Surrogate-model predictions

Calculations on the N_i defect and a single Lu atom replacing Hf side by side in monoclinic HfO2 in P21/c with ML-predicted HSE06 yield a charge-neutral pair binding energy of 2.58 eV.